ML-r²SCAN predicts that a-Al2O3 with a crystalline HfSc overlayer (remark: a learned potential made the glass) has an ideal work of separation with unrelaxed surfaces of 4.49 J m-2.
ML-r²SCAN predicts that a-Al2O3 with an Al3Sr overlayer (remark: a learned potential made the glass) has an ideal work of separation with unrelaxed surfaces of 1.55 J m-2.
ML-r²SCAN gives a-HfSiO4 with a crystalline NbIn overlayer (remark: a learned potential made the glass) an ideal work of separation with unrelaxed surfaces of 0.72 J m-2.
ML-r²SCAN predicts that a-ZrO2 with a Co3Fe overlayer (remark: a learned potential made the glass) has an ideal work of separation with unrelaxed surfaces of 2.03 J m-2.
ML-r²SCAN predicts that Al3Tc on amorphous ZrO2 (remark: a learned potential made the glass) has an ideal work of separation with unrelaxed surfaces of 2.04 J m-2.
ML-r²SCAN gives a-ZrO2 with a crystalline ScTaC2 overlayer, interfacial oxygen 2 nm⁻² (remark: a learned potential made the glass) an ideal work of separation with unrelaxed surfaces of 4.32 J m-2.
ML-r²SCAN predicts that a-HfO2 with a crystalline SrTaN2 overlayer, interfacial oxygen 7 nm⁻² (remark: a learned potential made the glass) has an ideal work of separation with unrelaxed surfaces of 3.51 J m-2.
ML-r²SCAN gives a-HfO2 with a largely disordered CrMg overlayer (remark: a learned potential made the glass) an ideal work of separation with unrelaxed surfaces of 2.76 J m-2.